Estimates, from a fitted model

Columns: ML-estimated band gap [electron volts]; ML-estimated Young's modulus [GPa]; ML-estimated incompressibility [GPa]
Al0.8In0.2P: 2.41 112 83
KDy2CN3: 2.73 87 82
K4La6Si3O17: 5.84 114 91
Cs0.79In0.9Sn0.21Se2: 2.09 26.5 18.2
Ba6Nd2Ge4O17: 4.95 111 91
Na2Nd2In2Te4S3: 1.71 40.3 30.1
NiH8N6O4: 3.81 29.3 20.9
Be3P0.08As1.92 (space group P-3m1): 1.29 128 81
KBiTe2 (space group C2/c): 0.49 37.2 26.5
CsTb2AgS4: 2.21 69 54
technetium(IV) iodide: 0.91 19.8 13.6
Sn0.97In0.03Se2: 1.15 45.1 32.2
GaSb0.67As0.33: 0.70 91 62
Al0.44B1.56O3: 7.31 196 107
Rb2VAgO4: 2.85 30.7 36.4
Ni(NOS)2: 2.39 45.9 27.3
NaLi2Sb: 1.53 53 27.9
Ga4NaNbO12Y2: 4.18 158 143
Na2Gd2Sb2Se9: 1.24 38.3 36.2
Ca10Pb16(B2O17)3: 2.40 99 103
Rb3Nb9(TeO8)4: 3.34 105 73
K0.75Rb2.25AuSn4: 0.81 20.9 16.7
SrMg2P2: 2.09 101 55
Fe2Na2Bi2S3Cl8 (space group P-62c): 1.62 26.5 24.0